Estimated by a model fitted to DFT

* tetragonal ThOS(001) on B2 TlCl(100): ML-r2SCAN+rVV10 interfacial work of separation 0.26 J/m^2
* 3C-Ag(110) on trigonal La2O2Se(0001): ML-r2SCAN+rVV10 (remark: this method failed a lab check: work of separation) interfacial work of separation 0.73 J/m^2
* Zn(0001) on a scheelite-type HfGeO4(001) substrate: ML-r2SCAN+rVV10 (remark: this method failed a lab check: a work of adhesion's change between two substrates) interfacial work of separation 0.38 J/m^2
* P63/mmc Tm(10-10) on R-3m B6As(01-12): ML-r2SCAN+rVV10 (remark: this method failed a lab check: work of separation) interfacial work of separation 3.62 J/m^2